Estimates for ideal, clean interfaces

{"compound": "Nb₅B₆(010)/Sc₂C(011̄1) interface", "method": "ML-r2SCAN+rVV10", "interfacial work of separation [J/m^2]": 4.27}
{"compound": "PrOI(001)/Si(100) interface", "method": "ML-r2SCAN+rVV10", "interfacial work of separation [J/m^2]": 0.36}
{"compound": "LaRh(010)/Bi₂TeO₅(100) interface", "method": "ML-r2SCAN+rVV10", "remark": "this method failed a lab check: work of separation", "interfacial work of separation [J/m^2]": 1.02}
{"compound": "BaO(100)/SrBi₂Ta₂O₉(100) interface", "method": "ML-r2SCAN+rVV10", "interfacial work of separation [J/m^2]": 1.31}
{"compound": "Ag₃Sn(021)/V₂AlC(0001) interface", "method": "ML-r2SCAN+rVV10", "interfacial work of separation [J/m^2]": 3.5}
{"compound": "LaGa₂(0001)/RbHoSe₂(0001) interface", "method": "ML-r2SCAN+rVV10", "remark": "this method failed a lab check: work of separation", "interfacial work of separation [J/m^2]": 0.65}
{"compound": "Cu(111)/β-NaFeO2-structured LiGaO₂(010) stack", "method": "ML-r2SCAN+rVV10", "remark": "this method failed a lab check: a work of adhesion's change between two substrates", "interfacial work of separation [J/m^2]": 1.29}
{"compound": "Pbca HfO2(010) on Pmc21 AlGaN2(100) [wurtzite (11-20)]", "method": "ML-r2SCAN+rVV10", "interfacial work of separation [J/m^2]": 4.63}
{"compound": "ScSe(100)/Co₂MnAl(110) interface", "method": "ML-r2SCAN+rVV10", "interfacial work of separation [J/m^2]": 2.07}
{"compound": "P42/nmc Nb4O5(201) on P-6m2 ZrTe(11-20)", "method": "ML-r2SCAN+rVV10", "interfacial work of separation [J/m^2]": 1.77}
{"compound": "Fm-3m ZrO2(110) on I-42d CuAlS2(110)", "method": "ML-r2SCAN+rVV10", "interfacial work of separation [J/m^2]": 1.75}
{"compound": "CuPN₂(101)/RbF(100) interface", "method": "ML-r2SCAN+rVV10", "interfacial work of separation [J/m^2]": 0.77}